crystal  theory  remark  electron barrier from the first layer into the second [eV]
Hg0.3125Cd0.6875S0.125Te0.875/Hg0.625Zn0.0625Cd0.3125Se on AlAs0.375Sb0.625(001)  ML-HSE06 with spin–orbit coupling  this method failed a lab check  -0.83
In$_{0.9375}$Ga$_{0.0625}$As$_{0.625}$P$_{0.375}$–GaAs$_{0.6875}$Sb$_{0.3125}$ heterointerface (substrate: InP(001))  ML-HSE06 with spin–orbit coupling  this method failed a lab check  0.29
In$_{0.125}$Ga$_{0.875}$As$_{0.8125}$P$_{0.1875}$–GaAs$_{0.25}$P$_{0.6875}$Sb$_{0.0625}$ heterointerface (substrate: GaAs$_{0.9375}$P$_{0.0625}$(001))  ML-HSE06 with spin–orbit coupling  this method failed a lab check  0.24
In0.625Ga0.375As0.6875P0.3125/Hg0.625Zn0.375Se on GaAs0.625Sb0.375(110)  ML-HSE06 with spin–orbit coupling  this method failed a lab check  -0.55
Al$_{0.25}$Ga$_{0.75}$Sb–InAs heterointerface (substrate: GaSb(001))  ML-HSE06 with spin–orbit coupling  this method failed a lab check  -1.10
GaAs0.5Sb0.5/GaAs0.25P0.75 on GaAs(001)  ML-HSE06 with spin–orbit coupling  this method failed a lab check  -0.03
GaAs0.3125Sb0.6875/In0.1875Ga0.8125Sb on AlSb(001)  ML-HSE06 with spin–orbit coupling  this method failed a lab check  0.26
GaAs–In$_{0.0625}$Ga$_{0.9375}$As$_{0.4375}$P$_{0.5625}$ heterointerface (substrate: GaAs(001))  ML-HSE06 with spin–orbit coupling  this method failed a lab check  0.23
Al$_{0.375}$Ga$_{0.625}$N–In$_{0.125}$Al$_{0.375}$Ga$_{0.5}$N heterointerface (substrate: Al$_{0.625}$Ga$_{0.375}$N(0001))  ML-HSE06 with spin–orbit coupling  this method failed a lab check  -0.44
GaAs$_{0.3125}$P$_{0.6875}$–AlAs heterointerface (substrate: GaAs(001))  ML-HSE06 with spin–orbit coupling  this method failed a lab check  -0.09
In$_{0.5}$Ga$_{0.5}$As–Ga$_{0.3125}$Al$_{0.6875}$N$_{0.1875}$Sb$_{0.8125}$ heterointerface (substrate: GaAs(110))  ML-HSE06 with spin–orbit coupling  this method failed a lab check  0.19
Cd$_{0.0625}$Mg$_{0.9375}$Se–AlAs$_{0.6875}$Sb$_{0.3125}$ heterointerface (substrate: In$_{0.375}$Al$_{0.625}$As(001))  ML-HSE06 with spin–orbit coupling  this method failed a lab check  0.08
In0.3125Ga0.6875As/In0.125Ga0.875As0.625P0.375 on GaAs(001)  ML-HSE06 with spin–orbit coupling  this method failed a lab check  0.36
Si$_{0.3125}$Ge$_{0.6875}$–Si$_{0.5}$Ge$_{0.5}$ heterointerface (substrate: Si$_{0.3125}$Ge$_{0.6875}$(001))  ML-HSE06 with spin–orbit coupling  this method failed a lab check  -0.19
In$_{0.0625}$Al$_{0.125}$Ga$_{0.8125}$As$_{0.875}$Sb$_{0.125}$–Zn$_{0.0625}$Mg$_{0.9375}$S$_{0.6875}$Te$_{0.3125}$ heterointerface (substrate: GaAs(001))  ML-HSE06 with spin–orbit coupling  this method failed a lab check  0.42
Al$_{0.8125}$Ga$_{0.1875}$Sb–In$_{0.1875}$Ga$_{0.8125}$As$_{0.4375}$Sb$_{0.5625}$ heterointerface (substrate: GaAs(001))  ML-HSE06 with spin–orbit coupling  this method failed a lab check  0.09